Li₂SbO₄ (Pnnm, #58) was studied in ML-r²SCAN+U, where its me* equals 4.0 m_e.